ML-HSE06 predicts that N on O's site in LaOF (space group P4/nmm) (remark: further charges may be stable) has a transition level above valence band (0/-1) of 2.20 eV.
ML-r2SCAN predicts that amorphous B52Cu16Si32 (remark: a learned potential made the glass) has a density of 4.73 g/cm³.
ML-r²SCAN+rVV10 gives Cr3Si(110) on LaTe(100) (remark: this method failed a lab check) a work of separation of 2.29 J/m².
ML-r2SCAN gives neutral V_O in cadmium diarsenate (space group C2/m) (O-rich) a defect formation energy of 2.10 eV.
ML-HSE06 gives β-zinc metaphosphate a predicted band gap of 6.93 eV.
ML-r²SCAN on a learned potential's paths gives Rh diffusing interstitially in ZrRhSi (space group Pnma) (path: the easiest) a migration barrier of 0.99 eV.
ML-r2SCAN predicts that amorphous Bi61W26Te13 oxide (remark: a learned potential made the glass) has a static dielectric constant of 23.7.
ML-r²SCAN+U predicts that La4O4Te3 (space group Amm2) has an energy of formation of -2.98 eV per atom.
ML-HSE06+SOC predicts that the Ga0.5Al0.5N/In0.3125Al0.1875Ga0.5N heterojunction, pseudomorphic on GaN(0001) (remark: this method failed a lab check) has a hole barrier from the first layer into the second of -0.53 eV.
ML-r²SCAN+rVV10 predicts that a (001) slab of S2MgSiTe4 (space group I-42m) (from the bulk band edges) has an ionization potential of 5.44 eV.
ML-r²SCAN with HSE06's shift predicts that amorphous Sn0.59Ge0.33W0.08O2.08 (remark: a learned potential made the glass; this method failed a lab check) has a predicted Tauc gap of 3.09 eV.
ML-r2SCAN gives a (010) slab of YHf2ZrN5 (space group Cmcm) an ionization potential of 4.74 eV.